Q: What does ML-r2SCAN+rVV10 with HSE06 band edges give for the monoclinic Cu2GeS3(010)/trigonal CuScS2(11-20) heterojunction?
A: The Ev(film) - Ev(substrate) is 0.2 eV.

Task: estimate the ML-r2SCAN+rVV10 result for a monoclinic TaTe2(20-1)/tetragonal ZrO2(101) junction (remark: this method failed a lab check).
Answer: work of separation W_sep 0.4 J/m^2

Q: What does ML-DFT-r2SCAN give for TmBiTe3 (P21/m, monoclinic)?
A: The low-frequency dielectric constant is 25.

Q: What does ML-DFT-r2SCAN give for Na6Mg2Nb12ZnO24 (P2/m, monoclinic)?
A: The CBM effective mass is 2.4 m_e.

Task: estimate the ML-DFT-r2SCAN result for CoSe2 (cobalt diselenide) (C2/m, monoclinic).
Answer: formation enthalpy -0.3 eV atom⁻¹

Q: What does ML-r2SCAN+rVV10 give for a tetragonal BaHI(001)/cubic CuCl(110) junction (remark: this method failed a lab check)?
A: The work of separation W_sep is 0.2 J/m^2.

Q: What does ML-r2SCAN+rVV10 give for Pb(111) on NaF(110) (rock salt structure) (remark: this method failed a lab check)?
A: The work of separation W_sep is 0.3 J/m^2.

Q: What does ML-DFT-r2SCAN give for Tl2Mn(SO4)2·6H2O (P21/c)?
A: The formation enthalpy is -1.3 eV atom⁻¹.

Task: estimate the ML-r2SCAN+U+rVV10 result for the LiHf7VAgO18 (112) surface (C2/m, monoclinic).
Answer: ionization energy 6.8 eV

Task: estimate the ML-DFT-r2SCAN result for Sc2TiO5 (P21/c, monoclinic).
Answer: modulus of rigidity (G) 65 GPa

Q: What does ML-r2SCAN+U+rVV10 give for Hf2PdO6 (P-31m, trigonal) (remark: without LO-TO splitting)?
A: The maximum zone-center phonon frequency (no LO-TO splitting) is 710 cm⁻¹.

Q: What does ML-HSE06 with spin–orbit coupling give for the interface of InAlAs (In fraction 0.3125) with ZnSe, pseudomorphic on Ge(110) (remark: this method failed a lab check)?
A: The Ev(first layer) - Ev(second layer) is 0.8 eV.

Q: What does ML-r2SCAN+rVV10 with HSE06 band edges give for the monoclinic Lu2Si2O7(010)/cubic Ge(100) heterojunction?
A: The Ev(film) - Ev(substrate) is -4.0 eV.

Q: What does ML-DFT-r2SCAN give for the Y3CoTe5 (010) surface (Cm, monoclinic)?
A: The surface energy γ is 0.6 J/m^2.

Task: estimate the ML-r2SCAN+rVV10 result for Ga30.5In4.5Zn3.7Al2O59.3 glass (remark: a learned potential made the glass).
Answer: Young modulus 115 GPa

Q: What does ML-r2SCAN+rVV10 give for C16H12W2O5Ge (P-1)?
A: The CBM effective mass is 7 m_e.